W2C(010) (Pbcn)/BaNb7O9(001) (P4/mmm) was studied in ML-r2SCAN+rVV10 (remark: this method failed a lab check), where its work of separation equals 2.61 J/m².

Within ML-r2SCAN+rVV10, Fm-3m BaF2(110) on Pm-3m LaPb3(100) (remark: this method failed a lab check) is found to have a work of separation of 0.72 J/m².

Within ML-r2SCAN+rVV10, InBr(010) (Cmcm)/PaAs2(001) (P4/nmm) (remark: this method failed a lab check) is found to have a work of separation of 0.46 J/m².

Within ML-r2SCAN+rVV10, MgO2H2(0001) (P-3m1)/GaAs(110) (F-43m) (remark: this method failed a lab check) is found to have a work of separation of 0.21 J/m².